Machine-learning estimates, not calculations

- InP (F-43m), C atom at an interstitial site in the +4 charge state, zinc-blende: ML-estimated HSE06 migration enthalpy 1.82 eV
- crystalline InGaZnO4, with Ga and Zn ordered in rows, interstitial Pt atom [+1]: ML-predicted r2SCAN activation energy for migration 1.06 eV
- HfSiO4 (I41/amd), vanadium migration by the interstitial mechanism, zircon-type, charge +3: estimated r²SCAN migration barrier 0.69 eV
- fcc Ag, vacancy-mediated F_Ag (V_Ag partner): estimated r2SCAN kinetic barrier to long-range diffusion 0.7 eV
- ZrO2 (P21/c), +1 state of diffusing N interstitials, monoclinic: ML-predicted r2SCAN migration energy 2.32 eV
- hexagonal La2O3, +3 state of interstitially diffusing Au: ML-predicted HSE06 migration energy 1.37 eV
- TiO2 (P42/mnm), +3 state of Br on interstitial sites, rutile: ML-r2SCAN kinetic barrier to long-range diffusion 1.17 eV
- litharge-type SnO, La interstitial, q = +3: ML-estimated r2SCAN kinetic barrier to long-range diffusion 1.07 eV
- CaF2 (Fm-3m), Cl(F) diffusing via V(F) carrying total charge +3, fluorite-type: surrogate HSE06 rate-limiting migration barrier 1.91 eV
- SnO2, Fe on interstitial sites [+1], rutile: estimated r2SCAN rate-limiting migration barrier 0.29 eV
- MgO, diffusing Bi interstitials carrying total charge -1, rock-salt: ML-estimated r2SCAN migration energy 0.99 eV
- TaC, Mo_Ta–V_Ta pair, rock-salt: estimated r2SCAN activation energy for migration 5.14 eV
- SiC (P63mc), In migration by the vacancy mechanism, 4H, on Si's site, paired with a vacancy of Si, charge -2: estimated r2SCAN migration barrier 3.48 eV
- ZnS (F-43m), substitutional Ge on the Zn sublattice diffusing with a Zn vacancy [0], zinc-blende: surrogate HSE06 rate-limiting migration barrier 1.88 eV
- Sc2O3 (Ia-3), C on O moving with a neighbouring V_O in the 0 charge state, bixbyite: estimated r2SCAN energy barrier for diffusion (excluding formation) 2.36 eV
- LiTaO3 (R3c), mobile interstitial Ni carrying total charge +1, rhombohedral: surrogate r2SCAN migration enthalpy 1.17 eV
- zinc-blende GaAs, interstitial F atoms in the +1 charge state: ML-r2SCAN long-range migration barrier 1.28 eV
- C, C-site As with an adjacent C vacancy carrying total charge -1, diamond-cubic: ML-predicted r2SCAN activation energy for migration 8.51 eV
- Ge (Fd-3m), Hf migration by the interstitial mechanism, diamond-cubic, charge 0: estimated HSE06 kinetic barrier to long-range diffusion 1.82 eV
- AlAs (F-43m), Si migration by the vacancy mechanism, zinc-blende, on Al's site, paired with a vacancy of Al, charge -2: surrogate HSE06 migration enthalpy 2.44 eV
- GeO2, interstitial Sb atoms [+1], rutile: estimated HSE06 migration barrier 1 eV
- Co, vacancy-assisted B on Co sites (with V_Co), hcp: ML-predicted r2SCAN long-range migration barrier 0.85 eV
- rhombohedral LaAlO3, Ge_int in charge state 0: estimated HSE06 diffusion barrier 1.12 eV
- CdTe (F-43m), Ti(i) in charge state +4, zinc-blende: ML-HSE06 kinetic barrier to long-range diffusion 1.3 eV